Provenance: each value below was estimated by a machine-learned model emulating the named method, and none was calculated or measured. Some random noise has been added.

Question: For In occupying one Sn site and the C_O substitutional defect on neighbouring sites in SnO, what is the pair binding energy (energy of the isolated neutral defects minus that of the neutral pair) in ML-predicted HSE06? Answer: 0.5 eV.
The ML-predicted HSE06 result for the pair dissociation energy (energy needed to split the neutral pair into isolated neutral defects) of Te at a site normally held by As and a single Na interstitial in adjacent positions in the zinc-blende GaAs lattice is 0.16 eV.
For interstitial Na at an interface site in the La/Si(111) stack (remark: an idealized interface), ML-predicted r2SCAN gives the segregation energy (energy change on moving the dopant from inside the semiconductor to its most stable interface site) as -0.6 eV.
Estimated binding energy (cost of moving the two defects far apart, all species neutral) for germanium with an interstitial Al atom sitting right next to a substitutional W atom (ML-predicted HSE06): 1.9 eV.
[ML-predicted HSE06] The binding energy (separated minus paired, all defects neutral) for the Ag interstitial and P on the Sn sublattice on neighbouring sites in SnO is about 1.00 eV.
Checked the ML-predicted HSE06 binding energy for a defect pair in SiGe, ordered as zinc blende (the real alloy is random) with an interstitial Ag atom next to a single Ni atom replacing Ge (remark: all defects neutral) and got 1.7 eV.
System: the Cu interstitial and one Cd atom in place of a host Ge atom in adjacent positions in the SiGe lattice; functional: ML-predicted HSE06; neutral-state binding energy: 1.9 eV.
